# Neural-network predictions (not simulated directly)

We ran ML-r²SCAN on KGaS₂ [#119] and found that its electronic permittivity by r2SCAN is 4.46.
We ran ML-r²SCAN on CaBiO2Cl [I4mm] and found that its electronic permittivity by r2SCAN is 4.30.
When NaHg₃Ti₃NbO₁₂ [#146] is calculated with ML-r2SCANh, the electronic permittivity is 6.10.
When Sr₂Cu₃O₄Br₂ [#139] is calculated with ML-HSE, the electronic permittivity is 3.90.
When Fe2W2O9 [R-3c] is calculated with ML-r2SCAN+U and HSE06, the electronic permittivity is 5.38.
We ran ML-HSE on TlPbLaSi₃O₉ [#2] and found that its electronic permittivity is 3.29.
When SrFe₃SnN₄ [#8] is calculated with ML-r²SCAN, the electronic permittivity is 12.1.
We ran ML-r²SCAN on RaZnCaMgSi2O8 [P3m1] and found that its electronic permittivity by r2SCAN is 3.12.
We ran ML-r2SCANh on Y2Ta2O7 [Fd-3m] and found that its electronic permittivity is 5.58.
We ran ML-r²SCAN on AgZn2InTe4 [P63] and found that its electronic permittivity by r2SCAN is 8.6.
We ran ML-HSE on La4Ti3O12 [I4/mmm] and found that its electronic permittivity is 4.94.
When MoAs₂Te₂ [#156] is calculated with ML-r²SCAN, the electronic permittivity is 14.4.
We ran ML-r²SCAN on BaYMnS4 [P-1] and found that its electronic permittivity by r2SCAN is 6.65.
We ran ML-r²SCAN on CaAlGeO₄F [#15] and found that its electronic permittivity is 3.02.
When YbScSe₂F₂ [#1] is calculated with ML-r²SCAN, the electronic permittivity is 6.84.
When TeNiS2 [I-42d] is calculated with ML-HSEsol, the electronic permittivity is 11.7.
When Ba₂CaTi₃O₉ [#123] is calculated with ML-r²SCAN, the electronic permittivity by r2SCAN is 5.81.
We ran ML-HSE on YTlB₆F₂₄ [#216] and found that its electronic permittivity is 1.86.
When Ra₅(BO₃)₃(CN) [#20] is calculated with ML-r²SCAN, the electronic permittivity is 3.15.
When NiAl₈W₇O₃₂ [#5] is calculated with ML-HSE, the electronic permittivity is 4.91.
We ran ML-r2SCAN and r2SCAN+rVV10 on Mg₃Al₂P₄ [#58] and found that its electronic permittivity is 8.0.
When C₁₈H₁₄BrNO₂ [#2] is calculated with ML-HSE, the electronic permittivity is 3.07.
When SmPO₄ [#141] is calculated with ML-HSE, the electronic permittivity is 2.99.
When Mn₃GeSb₂As₆Se₃ [#62] is calculated with ML-r²SCAN, the electronic permittivity by r2SCAN is 14.5.